Surrogate-model predictions

Within ML-predicted r²SCAN+rVV10, Pd4Se(110) (P-421c) on top of Ta2B(101) (I4/mcm) is found to have a work of separation of 5.3 J/m².